Surrogate-model predictions

surrogate HSE06 hybrid DFT gives a Cr(i)-Sr(Hf) pair in monoclinic HfO2 (P21/c, #14) (remark: shallow levels aren't counted) a (2+/3+) CTL above the VBM of 0.22 eV.

ML-estimated HSE06 hybrid DFT gives a K(Zr)-F(O) pair in monoclinic ZrO2 (P21/c, #14) (remark: shallow levels aren't counted) a (+/2+) CTL above the VBM of 0.8 eV.

ML-predicted HSE06 hybrid DFT predicts that a Sr(Ga)-C(N) pair in wurtzite GaN has a binding energy (positive if bound) for neutral pair from neutral constituents of 0.84 eV.

ML-HSE06 hybrid DFT gives B on C's site next to interstitial Ni in C (Fd-3m) a binding energy (positive if bound) for B(C)⁻ + Ni(i)⁺ + h⁺ → (B(C)–Ni(i))⁺ of 1.82 eV.

estimated HSE06 hybrid DFT gives C on O's site next to Li on Al's site in α-Al2O3 (R-3c) a binding energy (positive if bound) for C(O)⁶⁺ + Li(Al)⁰ → (C(O)–Li(Al))⁶⁺ of 3.81 eV.

ML-HSE06 hybrid DFT predicts that a N(i)-Al(Si) pair in 4H-SiC (P63mc, #186) has a binding energy (positive if bound) for Al(Si)⁻ + N(i)⁰ → (Al(Si)–N(i))⁻ of 0.29 eV.

ML-r2SCAN meta-GGA gives Cu migration by the interstitial mechanism in SiO2 (P3221) (α-quartz, charge -1) a migration barrier of 0.19 eV.

ML-predicted HSE06 hybrid DFT predicts that a P(Si)-C(Zr) pair in zircon-type ZrSiO4 (remark: shallow levels aren't counted) has a (2-/-) CTL above the VBM of 5.38 eV.

ML-predicted HSE06 hybrid DFT predicts that a Na(Zn)-Fe(Zn) pair in wurtzite ZnO (P63mc, #186) (remark: shallow levels aren't counted) has a (-/0) CTL below the CBM of 0.18 eV.

ML-estimated HSE06 hybrid DFT predicts that diffusion of P-site I via P vacancies in GaP (F-43m, #216) (zinc-blende, 1- charge state) has a migration barrier of 3.09 eV.

estimated HSE06 hybrid DFT predicts that a C(N)-As(N) pair in beta-Si3N4 (remark: shallow levels aren't counted) has a (2+/3+) CTL above the VBM of 0.13 eV.

ML-r2SCAN meta-GGA gives diffusion of Si-site Cu via Si vacancies in NiSi (Pnma, #62) (orthorhombic) a migration barrier of 1.63 eV.